monolayer WSSe (S side down) on a Pd(111) electrode was studied in ML-r2SCAN+rVV10, where its unrelaxed work of adhesion equals 1.3 J/m^2.
monolayer ZrS3 on a Co(10-10) electrode was studied in ML-r2SCAN+rVV10, where its unrelaxed work of adhesion equals 3.3 J/m^2.
Within ML-r2SCAN+rVV10, monolayer MoSSe (S side down) on a TiN(100) electrode is found to have an unrelaxed work of adhesion of 0.8 J/m^2.
Within ML-r2SCAN+rVV10, monolayer α-In2Se3 (tetrahedral In down) on a TaSe2 electrode is found to have an unrelaxed work of adhesion of 0.2 J/m^2.